Q: What does ML-r²SCAN give for a neutral Ni vacancy defect in hexagonal Mg2Ni3Ge in P63/mmc (Ni-rich regime)?
A: The E_form is 1.4 eV.

Task: estimate the ML-r²SCAN result for a neutral N vacancy in Li2YSiN3 in C2/m (N-rich).
Answer: E_form 4.5 eV

Q: What does ML-r2SCAN+rVV10 give for a neutral Zn vacancy in BeZnSe2 in P-421m (Zn-rich)?
A: The E_form is 3.6 eV.

Task: estimate the ML-r2SCAN+U result for a neutral O vacancy defect in monoclinic Y2NiMo6O13 in Cc (O-rich regime).
Answer: E_form 4.8 eV

Task: estimate the ML-HSE06 result for a neutral O vacancy defect in trigonal LaPtAlO6 in P312 (O-rich regime).
Answer: E_form 1.0 eV

Task: estimate the ML-r²SCAN result for a neutral O vacancy defect in orthorhombic LaMnSbO6 in Pna21 (O-rich regime).
Answer: E_form 3.1 eV

Task: estimate the ML-r2SCAN+U result for a neutral O vacancy defect in monoclinic SrCoGe2O6 in C2/c (O-rich regime).
Answer: E_form 3.7 eV

Q: What does ML-PBEsol give for a neutral Ir vacancy defect in tetragonal YTi2Ir3 in P4/mmm (Ir-rich regime)?
A: The E_form is 2.0 eV.

Q: What does ML-r²SCAN give for a neutral Co vacancy defect in cubic Co2TiAu in Fm-3m (Co-rich regime)?
A: The E_form is 0.8 eV.

Q: What does ML-r²SCAN give for a neutral Te vacancy defect in orthorhombic FeV3Te4 in Amm2 (Te-rich regime)?
A: The E_form is 2.7 eV.

Task: estimate the ML-PBEsol result for a neutral Al vacancy defect in tetragonal Al2Co in P4/nmm (Al-rich regime).
Answer: E_form 1.7 eV

Q: What does ML-r²SCAN give for a neutral Fe vacancy defect in cubic Fe4N in Pm-3m (Fe-rich regime)?
A: The E_form is 1.0 eV.

Q: What does ML-r²SCAN give for a neutral Ni vacancy defect in tetragonal HfNiPt in I4/mmm (Ni-rich regime)?
A: The E_form is 1.2 eV.

Task: estimate the ML-r2SCAN+U result for a neutral O vacancy in Li2Mn5Ge5O16 in P1 (O-rich).
Answer: E_form 3.3 eV

Task: estimate the ML-r²SCAN result for a neutral Mg vacancy defect in tetragonal SrCa2Mg4Zn2N6 in P-4m2 (Mg-rich regime).
Answer: E_form 4.2 eV

Task: estimate the ML-r²SCAN result for a neutral O vacancy in Rb2KAgO2 in Pnnm (O-rich).
Answer: E_form 3.3 eV

Task: estimate the ML-r2SCAN+rVV10 result for a neutral C vacancy defect in orthorhombic NaCN in Immm (C-rich regime).
Answer: E_form 2.5 eV

Task: estimate the ML-r²SCAN result for a neutral Eu vacancy in EuPdCd in Pnma (Eu-rich).
Answer: E_form 2.6 eV

Task: estimate the ML-PBEsol result for a neutral C vacancy defect in cubic ordered Ti0.75Zr0.25C in Pm-3m (C-rich regime).
Answer: E_form 0.6 eV

Q: What does ML-r²SCAN give for a neutral Ba vacancy defect in tetragonal Ba2PtSi2O7 in P-421m (Ba-rich regime)?
A: The E_form is 8.1 eV.

Task: estimate the ML-r²SCAN result for a neutral O vacancy in BaAlO3 in Pm-3m (O-rich).
Answer: E_form -0.6 eV

Task: estimate the ML-r²SCAN result for a neutral Se vacancy defect in monoclinic Na5AuSe12 in P21 (Se-rich regime).
Answer: E_form 0.4 eV

Task: estimate the ML-r²SCAN result for a neutral O vacancy defect in rhombohedral FeCu4O5 in R-3m (O-rich regime).
Answer: E_form 2.3 eV

Task: estimate the ML-r²SCAN result for a neutral Zn vacancy defect in hexagonal YAgZn in P-62m (Zn-rich regime).
Answer: E_form 1.3 eV

Q: What does ML-r²SCAN give for a neutral Ru vacancy defect in cubic RuAs4 in Im-3m (Ru-rich regime)?
A: The E_form is 2.8 eV.

Task: estimate the ML-r²SCAN result for a neutral O vacancy defect in monoclinic Sr2TiWO6 in P21/c (O-rich regime).
Answer: E_form 5.9 eV

Q: What does ML-r²SCAN give for a neutral Cr vacancy defect in tetragonal GaCrTiO6 in P42nm (Cr-rich regime)?
A: The E_form is 8.9 eV.

Task: estimate the ML-r²SCAN result for a neutral Se vacancy defect in rhombohedral AgMg6AlSn8(LuSe3)16 in R-3 (Se-rich regime).
Answer: E_form 1.5 eV

Task: estimate the ML-r²SCAN result for a neutral C vacancy defect in rhombohedral TaMn2C2 in R-3m (C-rich regime).
Answer: E_form 0.5 eV

Task: estimate the ML-r2SCAN+U result for a neutral O vacancy defect in monoclinic ordered Zr0.5Ti0.5O2 in C2/m (O-rich regime).
Answer: E_form 5.7 eV

Task: estimate the ML-r²SCAN result for a neutral Fe vacancy defect in monoclinic VFe2 in C2/m (Fe-rich regime).
Answer: E_form 2.1 eV

Task: estimate the ML-r2SCAN+U result for a neutral O vacancy defect in triclinic Nb7V8AsO32 in P1 (O-rich regime).
Answer: E_form 3.7 eV